Read every value below as a machine-learned estimate of what the stated method would give, not as a calculation or measurement. Some random noise has been added.

According to surrogate HSE06, the pairing energy for neutral pair from neutral constituents (isolated defects minus complex) for the Sr-Ba pair (Sr_B–Ba_B) in h-BN (P63/mmc, no. 194) equals 2.46 eV.
Result for an adsorbed Co atom in the first coordination shell of H on the S sublattice in MoS₂ monolayer, surrogate HSE06 level, neutral-pair binding energy (positive when the pair is more stable than its separate neutral parts): 1.9 eV.
Using surrogate HSE06, we find that the defect-defect binding energy for the nearest-neighbour configuration of the Nb-on-Mo substitution and one La atom in place of a host Mo atom in MoS₂ monolayer (remark: all defects neutral) is 0.4 eV.
Going by surrogate HSE06, the Eb (positive if bound) for neutral pair from neutral constituents for the silicon-ruthenium pair (Si_Se–Ru_i) in ZnSe should be about 3.25 eV.
Next is the magnesium–sulfur complex (Mg_Si–S_i) in beta-trisilicon tetranitride, where surrogate HSE06 puts the E_bind for neutral pair from neutral constituents (positive = bound) at 2.7 eV.
The surrogate HSE06 prediction for the E_b (positive = bound) for neutral defects of a complex of Bi substituting for O and a N interstitial in anatase (TiO2) is about 0.9 eV.
In this work, the complex binding energy (energy cost of separating the pair) for neutral pair from neutral constituents for the Te_{As}-Cl_{As} associate in AlAs at the surrogate HSE06 level is about -0.07 eV.
This section concerns Na on Si's site next to P on Si's site in α-quartz SiO2 (P3221), whose binding energy of the complex (positive = bound) for neutral defects in surrogate HSE06 is 6.70 eV.
For the antimony–rhenium complex (Sb_O–Re_Sc) in cubic scandium sesquioxide (Ia-3), the E_b for neutral pair from neutral constituents (positive if bound) at the surrogate HSE06 level of theory is 1.3 eV.
